Approximate values from a learned model for possibly hypothetical materials:

[ML-r2SCAN] ScFeSi in Pnma: Drude plasma energy ħΩ_p = 1.82 eV
[ML-r2SCAN] Y2CoP in C2: Drude plasma energy ħΩ_p = 1.28 eV
[ML-r2SCAN] YCo4Sn2Ge4 in I-42m: Drude plasma energy ħΩ_p = 2.60 eV
[ML-r2SCAN] SrNiZnSi in P-4m2: Drude plasma energy ħΩ_p = 4.81 eV
[ML-r2SCAN] ScMo6V8 in P1: Drude plasma energy ħΩ_p = 3.18 eV
[ML-r2SCAN] LaScNi4S6 in P1: Drude plasma energy ħΩ_p = 0.68 eV
[ML-r2SCAN] Mg2MnRuN4 in P2/m: Drude plasma energy ħΩ_p = 2.10 eV
[ML-r2SCAN] FeNi3Si8 in Pm-3m: Drude plasma energy ħΩ_p = 4.85 eV
[ML-r2SCAN] VMnRu2 in Fm-3m: Drude plasma energy ħΩ_p = 3.88 eV
[ML-r2SCAN] NdMnSi2 in Cmcm: Drude plasma energy ħΩ_p = 1.98 eV
[ML-r2SCAN] MgZn in Cmcm: Drude plasma energy ħΩ_p = 7.35 eV
[ML-r2SCAN] La7Ga3Cu7Pd2 in Pca21: Drude plasma energy ħΩ_p = 2.23 eV
[ML-r2SCAN+rVV10] BaVCu8S7 in R3m: Drude plasma energy ħΩ_p = 0.87 eV
[ML-r2SCAN] Sc14Ge3B8Se4S3 in R-3m: Drude plasma energy ħΩ_p = 2.39 eV
[ML-r2SCAN] Ho3Cu2Ga4 in C2/m: intraband plasma energy at the r2SCAN level = 3.57 eV
[ML-r2SCAN] Mg3Au4Sn in I-43m: Drude plasma energy ħΩ_p = 6.30 eV
[ML-r2SCAN] Y2CuGaGe2 in Imm2: Drude plasma energy ħΩ_p = 3.55 eV
[ML-r2SCAN] ZrCo4Pt in P6/mmm: Drude plasma energy ħΩ_p = 3.84 eV
[ML-r2SCAN] HfGa4Mo in P-1: Drude plasma energy ħΩ_p = 3.11 eV
[ML-r2SCAN] Sc8CoGe2 in C2/m: Drude plasma energy ħΩ_p = 1.47 eV
[ML-r2SCAN] Hf6O5 in C2/m: intraband plasma energy at the r2SCAN level = 2.76 eV
[ML-r2SCAN] La2Co4Sn3As in P-4m2: Drude plasma energy ħΩ_p = 2.11 eV
[ML-r2SCAN] Y4SbS3 in I4/mmm: Drude plasma energy ħΩ_p = 4.84 eV
[ML-r2SCAN] Sr2Ni2In3 in C2/m: intraband plasma energy at the r2SCAN level = 3.69 eV
[ML-r2SCAN] Ta8CuAg2Mo4O24 in R-3m: Drude plasma energy ħΩ_p = 1.09 eV
[ML-r2SCAN] Ti2CuSb in P-3m1: Drude plasma energy ħΩ_p = 2.74 eV
[ML-r2SCAN] Be2FeNi10Mo3Rh6 in R-3m: intraband plasma energy at the r2SCAN level = 2.59 eV
[ML-r2SCAN] La8Co3Ir2 in R-3m: Drude plasma energy ħΩ_p = 2.63 eV
[ML-r2SCAN] SrPt6Ga12 in R-3m: Drude plasma energy ħΩ_p = 2.68 eV
[ML-r2SCAN] Sr3Ga4RhAu4 in Cm: Drude plasma energy ħΩ_p = 3.80 eV
[ML-r2SCAN] YRh3W in Pm-3m: intraband plasma energy at the r2SCAN level = 4.16 eV
[ML-r2SCAN] NiCr11S16 in C2/m: Drude plasma energy ħΩ_p = 1.18 eV